We used a machine-learned model to estimate what the named method would give for every value below; these are not calculations or measurements. Some random noise has been added.

Q: What is the ML-predicted HSE06 binding energy (positive if they attract) (between neutral defects) for the Se(N)-As(N) complex in β-Si3N4? A: 0.2 eV.
This section concerns a niobium–cadmium defect pair (Nb_Ga–Cd_Ga) in CuAu-I ordered In₀.₅Ga₀.₅As (atomically ordered alloy), whose E_bind (neutral pair from neutral constituents, energy cost of separating the pair) in ML-predicted HSE06 is 1.3 eV.
The short answer is that the ML-predicted HSE06 binding energy (energy released when two neutral defects form a neutral pair) for fluorine on the Se sublattice and bismuth on the Se sublattice side by side in monolayer MoSe2 is 1.00 eV.
Question: For the Br-Zn pair (BrO–ZnGa) in beta-Ga₂O₃ (C2/m, #12), what is the pairing energy (neutral pair from neutral constituents, positive means attraction) in ML-predicted HSE06? Answer: 4.3 eV.
